Machine-learning estimates, not calculations

## o-HfO2 [Pca2_1, orthorhombic], Co–W defect pair (Co_i–W_Hf)
ML-predicted hybrid DFT (HSE06) results
remark: shallow levels aren't counted
E(+1/+2) - E_VBM: 3.22 eV